ML estimates:

Crystal & Functional & Remark & Mean coordination of the cations \\
\hline
amorphous In0.74Sn0.12Si0.09Zn0.05O1.58 & ML-r²SCAN+rVV10 & a learned potential made the glass & 5.47 \\
amorphous B0.58Si0.42OxNy (N/(N+O) = 0.5) & ML-r²SCAN+rVV10 & a learned potential made the glass & 3.42 \\
amorphous Si0.71Ca0.16Y0.13OxNy (N/(N+O) = 0.29) & ML-r²SCAN+rVV10 & a learned potential made the glass & 4.64 \\
amorphous Si63Nb37 oxide & ML-r²SCAN+rVV10 & a learned potential made the glass & 4.43 \\
amorphous HfOxNy (N/(N+O) = 0.7) & ML-r²SCAN+rVV10 & a learned potential made the glass & 5.71 \\
amorphous Si0.63Al0.28P0.09O1.905 & ML-r²SCAN+rVV10 & a learned potential made the glass & 4.03 \\
amorphous N38P25La19Nb18 oxide & ML-r²SCAN+rVV10 & a learned potential made the glass & 5.05 \\
amorphous Sn56Zn32Mg12 oxide & ML-r²SCAN+rVV10 & a learned potential made the glass & 5.30 \\
amorphous Ga62Ti38 oxide & ML-r²SCAN+rVV10 & a learned potential made the glass & 4.96 \\
amorphous In0.76Zn0.14Sn0.1O1.48 & ML-r²SCAN+rVV10 & a learned potential made the glass & 5.48 \\
amorphous Zr47Ti37La16 oxide & ML-r²SCAN+rVV10 & a learned potential made the glass & 6.38 \\
amorphous Sn72Ga18Al10 oxide & ML-r²SCAN+rVV10 & a learned potential made the glass & 5.60 \\